A fitted model's guesses for real and hypothetical materials

Task: estimate the ML-DFT (r2SCAN) result for amorphous hafnium niobium aluminum oxide (Hf₀.₅₂Nb₀.₄Al₀.₀₈O₂.₁₆) (remark: a learned potential made the glass).
Answer: static relative permittivity 19.2